Estimates for ideal, clean interfaces

* Be (0001) bonded to MgAl₂O₄ (001) (spinel type): ML-estimated r²SCAN+rVV10 (remark: this method failed a lab check: a work of adhesion's change between two substrates) work of separation 0.65 J/m²
* film of P6₃/mmc Ti₂AlC (0001) on P6/mmm NbAu₂ (11-20): ML-estimated r²SCAN+rVV10 work of separation 4.79 J/m²
* film of P2₁/m TaSe₃ (10-1) on P2₁/m Ir₄Si₅ (001): ML-estimated r²SCAN+rVV10 work of separation 0.76 J/m²
* Pnma HfSi(210) on Fm-3m RbI(100): ML-estimated r²SCAN+rVV10 (remark: this method failed a lab check: work of separation) work of separation 0.53 J/m²